A fitted model's guesses for known or invented materials (not calculations).

Hf7Mn8Y24Zr in Cmcm, orthorhombic
functional: ML-DFT-r2SCAN
transport spin polarization: 4 %

Co3Mn9Pd36Pt12V4 in Cm, monoclinic
functional: ML-DFT-r2SCAN
transport spin polarization: 18 %

Al5Ga3Ni in P6_3/mcm, hexagonal
functional: ML-DFT-r2SCAN
transport spin polarization: 11 %

As8Eu3MgSr8 in R3, rhombohedral
functional: ML-DFT-r2SCAN
transport spin polarization: 96 %